# A fitted model's guesses for real and hypothetical materials (not simulated directly)

Formula, Space group, Functional, Absolute DOS spin polarization at EF [%]
CrIr2Cu, "Pmma, #51", ML-r²SCAN, 0